* V2W3O14 (P21/m), W migration by the vacancy mechanism, charge: 3, path: the easiest: ML-r2SCAN on a learned potential's paths migration energy 2.4 eV
* interface between Li(110) and Zr-terminated SrZrO3(010) (orthorhombic perovskite type): ML-r2SCAN+rVV10 (remark: this method failed a lab check) work of separation 1.3 J/m^2
* Al3Br6F3Ge (P2/m): ML-r²SCAN predicted electronic band gap 3.2 eV
* LiBaAgGeS4 (I-4): ML-r2SCAN+rVV10 valence-band hole effective mass 0.8 m_0
* AuPb2 contact on CdTe(001): ML-r²SCAN interfacial energy per unit area (γ_int) 0.4 J/m^2
* BaSi6 contact on 4H-SiC(0001): ML-r2SCAN with HSE06 band edges (remark: this method failed a lab check) n-type SBH 0.9 eV
* amorphous Ga36S41Sb23: an ML model of a learned potential volumetric mass density 4.3 g cm⁻³
* C13H13NOS (Pc), (110) surface plane: ML-r²SCAN E_vac − E_VBM 5.3 eV
* monolayer α-In2Se3 (tetrahedral In down) on graphite: ML-r2SCAN+rVV10 with HSE06 band edges (remark: this method failed a lab check) n-type SBH 0.5 eV
* Fe3Ge2MgO8 (R-3m): ML-r2SCAN+U low-frequency dielectric constant 10
* CuGeHo3S7 (P63), holmium on the germanium site: ML-r2SCAN with HSE06 band edges (remark: further charges may be stable; 4f levels left out) (-/0) defect level above the top of the valence band 0.4 eV
* PdRhTi4 (P4/mmm), (001) surface plane: ML-RPBE H adsorption energy (RPBE) -0.7 eV
* amorphous Si83Mg17 oxynitride with 16% N: ML-r2SCAN+rVV10 (remark: a learned potential made the glass) elastic modulus (E) 96 GPa
* CuGa2IrLa (P4/nmm): ML-r²SCAN Drude plasma energy ħΩ_p 4.2 eV
* Ca2InPN4 (Pmn21), (010) surface: ML-r²SCAN E_vac − E_VBM 2.8 eV
* BeIn2Si17C20 (P1), (-111) surface: ML-r²SCAN surface energy 2.6 J/m^2